- WN2 (space group No. 187): ML-DFT-r2SCAN largest longitudinal d 2 pC/N
- CuSbRuPt7 (space group No. 51): ML-DFT-r2SCAN unscreened plasma energy of free electrons 3.4 eV
- RbNdO2 (0001)/InGaZnO4 (11-20) interface: ML-r2SCAN+rVV10 shortest distance across 2.9 Å
- Y5O7 (space group C2/m): ML-DFT-r2SCAN elastic constant (C44) 69 GPa